# Surrogate-model predictions for real and hypothetical materials

1. CsGdBeTe3 (Cmcm, No. 63): ML-r²SCAN energy separation ΔE to the next valence band 0.07 eV
2. MnClF (P21/c): ML-r²SCAN+rVV10 energy separation ΔE to the next valence band 0.01 eV